| crystal | symmetry | method | efficiency of an ideal solar cell 0.5 μm thick by direct absorption [%] |
|---|---|---|---|
| BaTa2Mn2Cu7O12 | P2 | ML-r²SCAN+U shifted to the HSE06 gap | 9.6 |
| Rb3SrPuFeCl11 | P-1 | ML-r²SCAN+rVV10 shifted to the HSE06 gap | 2.6 |
| Ni3ScGaO6 | R3m | ML-r²SCAN shifted to the HSE06 gap | 0.2 |
| MgAl2Se4 | R-3m | ML-r²SCAN shifted to the HSE06 gap + spin-orbit coupling | 11.4 |
| Hf2NiGe2SbO12 | Pnma | ML-r²SCAN+U shifted to the HSE06 gap | 16.0 |
| Ba4Sr(O2)5 | I4/m | ML-r²SCAN shifted to the HSE06 gap | 0.0 |
| Ba2La2NbPO9 | P1 | ML-r²SCAN shifted to the HSE06 gap + spin-orbit coupling | 4.4 |
| K2CdTeF8 | C2/c | ML-r²SCAN shifted to the HSE06 gap | 0.0 |
| Rb6ZrSc2Se6S10 | P21 | ML-r²SCAN+rVV10 shifted to the HSE06 gap | 9.6 |
| Tl2PdSn3O8 | R-3m | ML-r²SCAN+U shifted to the HSE06 gap | 9.2 |
| Cs3Bi2(NO3)3F6 | C2/c | ML-r²SCAN shifted to the HSE06 gap | 0.0 |
| Ta2PO6 | Pbcn | ML-r²SCAN+U shifted to the HSE06 gap | 22.6 |
| Ra2V2O7 | C2/m | ML-r²SCAN shifted to the HSE06 gap | 0.0 |
| magnesium selenide (MgSe) | Pbca | ML-r²SCAN+rVV10 shifted to the HSE06 gap | 0.4 |
| BaSnNbN3 | P21/c | ML-r²SCAN+rVV10 shifted to the HSE06 gap | 11.8 |
| LiAgSnF6 | P-31c | ML-r²SCAN shifted to the HSE06 gap | 0.1 |